Formula  Space group  System  Method  Remark  Result
Na10LiTiSb5  R3m  -  ML-r²SCAN+rVV10  -  elastic shear modulus 14 GPa
Ca3AgIn intermetallic  #63  -  ML-r2SCAN meta-GGA  -  electron-phonon resistivity at 300 K 31 μΩ·cm
amorphous As18Ge8S67Te7  -  -  ML-r²SCAN+rVV10  a learned potential made the glass  energy of formation ΔEf -0.1 eV/atom
SrScSi12 (strontium scandium silicide)  #225  -  ML-r2SCAN meta-GGA  -  predicted band-gap energy 0.0 eV
amorphous Nb0.47Ti0.45Hf0.08O2.235  -  -  ML-r²SCAN+rVV10  a learned potential made the glass  energy of formation ΔEf -3.1 eV/atom
Ra3Zn7Cu2P6O27  #14  -  ML-DD-RSH-CAM with spin-orbit coupling  -  predicted band-gap energy 6.5 eV
Y2MoO6  I-42m  (102) surface  ML-r2SCAN meta-GGA  -  surface energy 0.8 J m-2
amorphous Zn71Si15Hf14 oxide  -  -  ML-r²SCAN+rVV10  a learned potential made the glass  Young modulus 96 GPa